formula & method & unrelaxed interfacial cleavage energy [J/m2] \\
\hline
monolayer Bi2Se3 on TiS2 & ML-r2SCAN+rVV10 & 0.25 \\